Compound; Space group; Method; Predicted smallest direct gap [eV]
Cu2MgSiSe4; I-4; ML-HSE06 hybrid DFT; 2.22
MgTlVO4F2; Pna2_1; ML-HSE06 hybrid DFT; 3.79
Cs3K2ScS4; P-1; ML-r2SCAN meta-GGA; 3.20
C6H20HgMnO16; P-1; ML-r2SCAN+U+rVV10; 2.77